{"formula": "crystalline Ti₃MoC₄–amorphous HfO₂ interface", "xc": "ML-r2SCAN", "remark": "a learned potential made the glass", "ideal work of separation with unrelaxed surfaces [J m⁻²]": 1.4}
{"formula": "CaMg₂Pt₂", "sg": "P4/mbm", "xc": "ML-r2SCAN", "plasma energy ħω_p [eV]": 4.7}
{"formula": "CdO (100) [Fm3̄m] covered by CuAl (112̄) [C2/m]", "xc": "ML-r2SCAN+rVV10 with HSE06 band edges", "remark": "this method failed a lab check", "φ_Bn [eV]": -1.0}
{"formula": "Mg₂CdSb₂", "sg": "Ibca", "xc": "ML-r2SCAN+rVV10", "effective mass of electrons [m_e]": 0.25}